Approximate values from a learned model.

## Fe–B–P metallic glass (83 at.% Fe, 7 at.% B and 10 at.% P)
ML-r²SCAN results
remark: a learned potential made the glass
average bond length: 2.537 Å

## amorphous Ga5Te95
ML-r2SCAN+rVV10 results
remark: a learned potential made the glass
average bond length: 2.821 Å

## a-PON (32.3 at.% P, 41.3 at.% O and 26.4 at.% N)
ML-r2SCAN+rVV10 results
remark: a learned potential made the glass
average bond length: 1.660 Å

## amorphous Ta32Zr29Hf26Al13 oxide
ML-r2SCAN+rVV10 results
remark: a learned potential made the glass
average bond length: 2.046 Å

## a-Al–Si–O (53 at.% Al, 40 at.% Si and 7 at.% O, 3.077 g/cm3)
ML-r2SCAN+rVV10 results
remark: a learned potential made the glass
average bond length: 2.224 Å

## amorphous hafnium niobium zirconium oxide (Nb/(Hf+Nb+Zr) = 0.31, Zr/(Hf+Nb+Zr) = 0.23)
ML-r2SCAN+rVV10 results
remark: a learned potential made the glass
average bond length: 2.077 Å

## amorphous yttrium aluminum hafnium oxide (Al/(Y+Al+Hf) = 0.34, Hf/(Y+Al+Hf) = 0.25)
ML-r2SCAN+rVV10 results
remark: a learned potential made the glass
average bond length: 2.120 Å

## amorphous lead titanium oxide (Ti/(Pb+Ti) = 0.19)
ML-r2SCAN+rVV10 results
remark: a learned potential made the glass
average bond length: 2.261 Å